Task: estimate the ML-DFT (r2SCAN) result for LaYGa3 [Cmcm].
Answer: real part ε_1 of the complex permittivity for 633 nm light 2.8

Task: estimate the ML-DFT (r2SCAN) result for hexagonal Ta4GaInC2 [P-6m2].
Answer: real part ε_1 of the complex permittivity for 633 nm light 4.7

Q: What does ML-DFT (r2SCAN) give for Y2Ni4RhSb3 [P-4m2]?
A: The real part ε_1 of the complex permittivity for 633 nm light is -1.2.

Q: What does ML-DFT (r2SCAN) give for cubic BaPd4Sn12 [Im-3]?
A: The real part ε_1 of the complex permittivity for 633 nm light is -7.7.

Task: estimate the ML-DFT (r2SCAN) result for orthorhombic Ga3BiCu2 [Cmmm].
Answer: real part ε_1 of the complex permittivity for 633 nm light -25.2

Task: estimate the ML-DFT (r2SCAN) result for tetragonal Ni2AlZnN [I4/mmm].
Answer: real part ε_1 of the complex permittivity for 633 nm light 2.2

Q: What does ML-DFT (r2SCAN) give for hexagonal BaPt2La [P63/mmc]?
A: The real part ε_1 of the complex permittivity for 633 nm light is 2.8.

Q: What does ML-DFT (r2SCAN) give for Zr2AuGe [P21/m]?
A: The real part ε_1 of the complex permittivity for 633 nm light is 3.2.

Task: estimate the ML-DFT (r2SCAN) result for hexagonal LaRh3Si2 [P6/mmm].
Answer: real part ε_1 of the complex permittivity for 633 nm light -3.1

Task: estimate the ML-DFT (r2SCAN) result for Y2Ir5ZnB2 [P4/mbm].
Answer: real part ε_1 of the complex permittivity for 633 nm light 8.9

Q: What does ML-DFT (r2SCAN) give for monoclinic Ti2Nb6FeNi7Pt5 [C2/m]?
A: The real part ε_1 of the complex permittivity for 633 nm light is 5.8.

Task: estimate the ML-DFT (r2SCAN) result for PtZr6N4 [Cmcm].
Answer: real part ε_1 of the complex permittivity for 633 nm light -6.3